# ML estimates for possibly hypothetical materials

Compound	Space group	Case	Method	Remark	Result
amorphous SiO2/HfO2 with an oxide layer of 75% Ga and 25% V	-	-	ML-r2SCAN	a learned potential made the glass; this method failed a lab check; the HfO2 is largely crystalline	Vth change 0.076 V
interface of lead titanate with yttrium scandate on BaTiO₃(001)	-	-	an ML model of a dielectric-dependent hybrid + spin-orbit coupling	this method failed a lab check	E_c(YScO₃) - E_c(PbTiO₃) 3.15 eV
BaAl2As2	P21/c	-	ML-r2SCAN+rVV10	-	bulk modulus B 47.4 GPa
Li₄YSe₄(110) surface	P-43m	-	ML-r2SCAN+rVV10	-	surface formation energy 0.40 J/m²
Ti₃Sc₂N	P4₁32	-	ML-r2SCAN, quasi-harmonic to first order	-	average linear CTE at 300 K (r2SCAN) 7.7 10⁻⁶/K
Na₅P₃(0001) surface	P6₃/mcm	-	ML-PBEsol	-	work function Φ 2.15 eV
Zr₇SnO₁₆	P1	-	ML-r2SCAN	-	high-frequency dielectric constant 4.84
melt-quenched amorphous Ge₂₇Se₇₃	-	-	ML-r2SCAN+rVV10	a learned potential made the glass	density 4.11 g/cm^3
La₂MnS₄(010) surface	Cmc2₁	from the bulk band edges	ML-HSE06	-	ionization potential 6.16 eV
interface of InAlN (31.25% In) with MgZnO (37.5% Mg) on GaN(10−10)	-	-	ML-HSE06 + spin-orbit coupling	this method failed a lab check	E_v(In₀.₃₁₂₅Al₀.₆₈₇₅N) - E_v(Mg₀.₃₇₅Zn₀.₆₂₅O) 0.20 eV
Ba₄MgSi₂N₆	Fddd	Zn-for-Si substitution	ML-r2SCAN with HSE06 band edges	further charges may be stable	trap level E_t − E_v (1+/0) 0.67 eV
Hf6BN2	C2/m	(131) surface	ML-RPBE	-	ΔE_CO* (RPBE) -3.22 eV
Sr2LaBiO6	C2/m	-	ML-r2SCAN	-	average electron effective mass 0.65 mₑ
interface of BaHf₀.₅Ti₀.₅O₃ with potassium niobate on KNbO₃(001)	-	-	an ML model of a dielectric-dependent hybrid + spin-orbit coupling	this method failed a lab check	E_v(BaHf₀.₅Ti₀.₅O₃) - E_v(KNbO₃) -0.13 eV
Y₅V₂O₁₂	C2	neutral O vacancy, O-rich	ML-r2SCAN+U	-	E_form 4.05 eV
interface of GaAsSb (62.5% Sb) with InAlAs (31.25% In) on InP(001)	-	-	ML-HSE06 + spin-orbit coupling	this method failed a lab check	E_c(In₀.₃₁₂₅Al₀.₆₈₇₅As) - E_c(GaAs₀.₃₇₅Sb₀.₆₂₅) 0.23 eV
Im-3m Nb(100) on C2/c YNbO4(010)	-	-	ML-r2SCAN+rVV10	this method failed a lab check	interfacial work of separation 1.74 J/m²
Pd₃GeO₈	P2₁/c	temperature: 300	ML-r2SCAN	-	κ_L (avg., isotopically pure, 300 K, r2SCAN-BTE) 34 W/m·K
CuPO₂	P1	-	ML-r2SCAN	without LO-TO splitting	highest optical phonon frequency at Γ 1059 cm^-1
interface of SiSn (12.5% Sn) with SiGe (31.25% Ge) on Si₀.₅Ge₀.₅(001)	-	-	ML-HSE06 + spin-orbit coupling	this method failed a lab check	E_c(Si₀.₆₈₇₅Ge₀.₃₁₂₅) - E_c(Si₀.₈₇₅Sn₀.₁₂₅) 0.01 eV
InAlSb2	P-4m2	interstitial Sb	ML-r2SCAN+rVV10 with HSE06 band edges	further charges may be stable	trap level E_t − E_v (1+/0) 0.46 eV
Ru alloyed with Ba (T = 400 K)	-	-	ML-r2SCAN	-	intergranular segregation free energy -1.95 eV
lanthanum(001)/strontium stannate (001) stack	-	-	ML-r2SCAN+rVV10 with HSE06 band edges	-	Schottky barrier height for electrons -0.31 eV
crystalline Zr₃RuC₄ deposited on a-Al₂O₃, with 7 O/nm² at the interface	-	-	ML-r2SCAN	a learned potential made the glass; this method failed a lab check	effective metal work function 4.38 eV
InAlSnO₅(10-1) surface	P2/m	-	ML-r2SCAN	-	surface formation energy 1.13 J/m²
C₁₄H₂₆N₄	P-1	at 300 K	ML-r2SCAN+rVV10	-	lattice thermal conductivity κ_pure of isotopically pure material 1.81 W/m·K
LiGd₄CuO₈(010) surface	Cmmm	-	ML-r2SCAN	-	ionization potential 5.43 eV
Ge₃S₂Se	P-3m1	-	ML-HSE06+D3	-	predicted energy gap 0.21 eV
BiGaTe₃	R3c	-	ML-r2SCAN	-	ion-clamped dielectric constant (r²SCAN) 16.0
LuRh₄Sb₆	P-42₁m	-	ML-r2SCAN	-	predicted energy gap 0.00 eV
Zr6C3O2	C2/m	-	ML-r2SCAN	-	bulk modulus B 191 GPa
amorphous Ge12In21Te67	-	-	ML-r2SCAN+rVV10	a learned potential made the glass	ΔE_form -0.12 eV/atom